A fitted model's guesses for possibly hypothetical materials

When HoZn3 in P-6m2 is calculated with ML-r²SCAN, the reflectance at a wavelength of 450 nm is 54.8 %.
When ScP4 in P3121 is calculated with ML-r²SCAN, the reflectance at a wavelength of 450 nm is 41.0 %.
When Ba₂Ti₃P (barium titanium phosphide) in No. 25 is calculated with ML-r²SCAN, the reflectance at a wavelength of 450 nm is 44.6 %.
When WRu3 in P1 is calculated with ML-r²SCAN, the reflectance at a wavelength of 450 nm is 65.4 %.